Formula, Space group, Case, Functional, Remark, Result
CdZnSe2, Cm, "Al on Zn's site, in the growth that favours it most", ML-r2SCAN+rVV10 with HSE06 band edges, further charges may be stable, E_form (E_F at midgap) -0.43 eV
ZnTi5O11, P-1, V on Ti's site, "an ML model of the study of a defect (r2SCAN, against HSE06's band edges)", further charges may be stable, defect formation energy at mid-gap under the most favorable growth conditions -0.13 eV
Hf2ON2, P1, "nitrogen-site selenium (SeN), in the growth that favours it most", ML-r2SCAN with HSE06 band edges, further charges may be stable, E_form (E_F at midgap) 2.31 eV
Sc₂Se₃, #70, sodium replacing scandium, "an ML model of the study of a defect (r2SCAN, against HSE06's band edges)", further charges may be stable, defect formation energy at mid-gap under the most favorable growth conditions 0.75 eV
BaAsF7, P-1, "barium-site promethium (PmBa), in the growth that favours it most", ML-r2SCAN with HSE06 band edges, further charges may be stable, E_form (E_F at midgap) 0.72 eV
Zn3Ca3Te2O12, Ia-3d, "zinc-site cobalt (CoZn), in the growth that favours it most", ML-r2SCAN with HSE06 band edges, further charges may be stable, E_form (E_F at midgap) -0.24 eV
Dy4TeSe5, Fdd2, "Se vacancy, in the growth that favours it most", ML-r2SCAN+rVV10 with HSE06 band edges, further charges may be stable, E_form (E_F at midgap) 0.72 eV
MgTe, F-43m, "Te vacancy, in the growth that favours it most", ML-r2SCAN with HSE06 band edges, further charges may be stable, E_form (E_F at midgap) 1.98 eV
Ga2Se3, Imm2, "Ga vacancy, in the growth that favours it most", ML-r2SCAN with HSE06 band edges, further charges may be stable, E_form (E_F at midgap) 0.92 eV
Cd2In2Se5 (cadmium indium selenide), P2_1, "antisite selenium on the cadmium sublattice (SeCd), in the growth that favours it most", ML-r2SCAN+rVV10 with HSE06 band edges, further charges may be stable, E_form (E_F at midgap) 1.28 eV
Zn2VTeP2Cl9O7, P-1, "vanadium interstitial, in the growth that favours it most", ML-r2SCAN with HSE06 band edges, further charges may be stable, E_form (E_F at midgap) 3.43 eV
Ba3As2O8, R-3m, "oxygen-site fluorine (FO), in the growth that favours it most", ML-r2SCAN with HSE06 band edges, further charges may be stable, E_form (E_F at midgap) 1.11 eV
BiAuHfTe4 (bismuth gold hafnium telluride), Cc, "vacant gold site (VAu), in the growth that favours it most", ML-r2SCAN with HSE06 band edges, further charges may be stable, E_form (E_F at midgap) 0.05 eV
Mg6NiO8, Fm-3m, In on Ni's site, "an ML model of the study of a defect (r2SCAN, against HSE06's band edges, with one trapped carrier's self-interaction removed)", further charges may be stable, defect formation energy at mid-gap under the most favorable growth conditions 3.11 eV
FeMoS4 (iron molybdenum sulfide), P-6m2, "vacant iron site (VFe), in the growth that favours it most", ML-r2SCAN+rVV10 with HSE06 band edges, further charges may be stable, E_form (E_F at midgap) 2.15 eV
AgInS2 (silver indium sulfide), I-42d, "silver-site strontium (SrAg), in the growth that favours it most", ML-r2SCAN with HSE06 band edges, further charges may be stable, E_form (E_F at midgap) 0.84 eV